formula, space group, method, elastic constant C66 [GPa]
SrMn2O4(O2)2, Fddd, ML-DFT (r2SCAN), 33.6
RhPdNi6, Pmm2, ML-DFT (r2SCAN), 80.9
Li2MgHfS4, C2/m, ML-r²SCAN+rVV10 and r²SCAN, 41.3
Rh5AuAl6, Immm, ML-DFT (r2SCAN), 96.1
MgCu4H3, P-1, ML-DFT (r2SCAN), 39.8
Sr2Ag4Mg3Al, P-4m2, ML-DFT (r2SCAN), 14.3
Al3IrPdRh5, I4/mmm, ML-DFT (r2SCAN), 96.0
Sc8IrGa2, C2/m, ML-DFT (r2SCAN), 44.6
Au8SnO8, P-4m2, ML-DFT (r2SCAN), 20.4
Y3ZnAl3, C2/m, ML-DFT (r2SCAN), 54.4
Y5Zr2In, I4/mcm, ML-DFT (r2SCAN), 27.7
C9H11FP2O, P-1, ML-r²SCAN+rVV10, 5.0